Estimated by a model fitted to DFT

Calculations on Be on Ga's site next to P on Ga's site in zinc-blende GaAs with ML-HSE06 yield a reaction energy gain for Be_Ga(-1) + P_Ga(0) → Be_Ga–P_Ga(-1) of 0.1 eV.

With ML-HSE06, we obtain for Be on Hf's site next to Ta on Hf's site in HfO2 [Pca21] a binding energy (positive if they attract) (Be_Hf(-2) + Ta_Hf(-1) → Be_Hf–Ta_Hf(-3)) of -0.08 eV.

With ML-estimated HSE06, we obtain for Si at a site normally held by O paired with one Zr atom in place of a host Zn atom at nearest-neighbour distance in wurtzite ZnO [P63mc] a binding energy when E_F lies at the valence band's top of -2.13 eV.

Calculations on F substituting for C directly beside S at a site normally held by C in diamond (C) with estimated HSE06 yield a binding energy (positive if they attract) (F_C(-2) + S_C(0) → F_C–S_C(-2)) of 6.86 eV.